These calculated values have been blurred a little, so none is exact.

The electron Schottky barrier shift Δφ<sub>Bn</sub> that approximate HSE06 (VASP, unrelaxed) assigns to interstitial Sn in the amorphous film of an a-Ti<sub>0.50</sub>Si<sub>0.50</sub>/Si contact (site 1, 1 Ti and 8 Si neighbors, sample 1) is 0.05 eV.
With the approximate r²SCAN with HSE06 band edges functional, the p-type barrier height for the Zr<sub>2</sub>Si/AlN(0001) metal-semiconductor junction (remark: this method failed its lab check) works out to 2.98 eV.
Question: For Ta migration by the vacancy mechanism in Rh (Fm-3m, fcc, on Rh's site, paired with a vacancy of Rh), what is the energy of the highest-lying transition state in which the impurity atom moves in approximate r2SCAN? Answer: 1.80 eV.
We report the approximate r2SCAN solute-vacancy binding energy (positive when binding is favorable) for vanadium migration by the vacancy mechanism in Ta (Im-3m, bcc, on Ta's site, paired with a vacancy of Ta) as 0.21 eV.
In approximate dielectric-dependent hybrid with spin–orbit coupling, the band offset VBM(CaHfO<sub>3</sub>) − VBM(LaGa<sub>0.25</sub>Sc<sub>0.75</sub>O<sub>3</sub>) associated with a CaHfO<sub>3</sub>/LaGa<sub>0.25</sub>Sc<sub>0.75</sub>O<sub>3</sub> heterostructure on CaHfO<sub>3</sub>(001) is -0.54 eV.
Checked the approximate r2SCAN (+1/0) level relative to the valence band maximum for the complex formed by Ga incorporated on the Zn sublattice and Ag incorporated on the Zn sublattice in ZnO and got about 0.23 eV.
The approximate HSE06 value of the pair binding energy (neutral pair from neutral constituents, energy released on pairing) for N on O's site next to Y on Zr's site in ZrSiO4 (I41/amd) is 1.72 eV.
Result for β-AlGaO3/β-AlIn0.25Ga0.75O3 on β-AlGaO3(001) (remark: this method failed a lab check: barrier for holes), approximate dielectric-dependent hybrid with spin–orbit coupling level, band offset VBM(β-AlGaO<sub>3</sub>) − VBM(β-AlIn<sub>0.25</sub>Ga<sub>0.75</sub>O<sub>3</sub>): 0.1 eV.
The approximate r2SCAN prediction for the activation barrier for 3D migration (upper bound) of Br interstitial migration in SiC (P6<sub>3</sub>mc, 4H, singly negative) is 2.3 eV.
In the approximate HSE06 description of In<sub>0.5</sub>Al<sub>0.5</sub>As on InP(001) with Cu incorporated interstitially at the interface (1.43 x 10^14 cm^-2), the impurity segregation energy (interface minus bulk InP) is -0.10 eV.
Result for In<sub>4</sub>Te<sub>3</sub>(010)/Li<sub>3</sub>TaO<sub>4</sub>(001), approximate r²SCAN+rVV10 with HSE06 band edges level, band offset VBM(In<sub>4</sub>Te<sub>3</sub>) − VBM(Li<sub>3</sub>TaO<sub>4</sub>): about 4.53 eV.
For the N–vacancy pair moving on the O sublattice in La<sub>2</sub>O<sub>3</sub> (P-3m1, hexagonal, singly positive), the E<sub>m</sub> in the (0 0 1) plane expected from approximate HSE06 is 0.99 eV.
According to approximate HSE06, the pair binding energy ((Cl<sub>O</sub>-Ta<sub>Zr</sub>)<sup>+2</sup> from Cl<sub>O</sub><sup>+1</sup> + Ta<sub>Zr</sub><sup>+1</sup>, energy released on pairing) for the complex formed by Ta incorporated on the Zr sublattice and Cl incorporated on the O sublattice in monoclinic ZrO<sub>2</sub> equals about -0.45 eV.
Based on approximate PBE0, the (+1/0) level relative to the valence band maximum for the complex formed by a N vacancy and C incorporated on the Si sublattice in beta-Si<sub>3</sub>N<sub>4</sub> (remark: C_Si–v_N can rearrange into a lower defect) is estimated at about 3.4 eV.
In the approximate HSE06 (VASP, unrelaxed, k points: 2, spin orbit: False) description of In for Si in plane 3 (site 1, with 4 Si as neighbours) at a contact of amorphous Ti0.50Si0.50 on Si, sample 11, the electron Schottky barrier shift Δφ<sub>Bn</sub> is about 0.42 eV.
For a system consisting of the complex formed by Si incorporated on the Y sublattice and F incorporated on the O sublattice in cubic Y<sub>2</sub>O<sub>3</sub> (Ia-3), the approximate HSE06 pair binding energy (neutral pair from neutral constituents, energy released on pairing) is about 1.45 eV.
For a system consisting of Mn interstitial migration in WSe<sub>2</sub> (P6<sub>3</sub>/mmc, bulk 2H, doubly positive, unpaired electrons: 5), the approximate r2SCAN E<sub>m</sub> in the (0 0 1) plane is 0.9 eV.
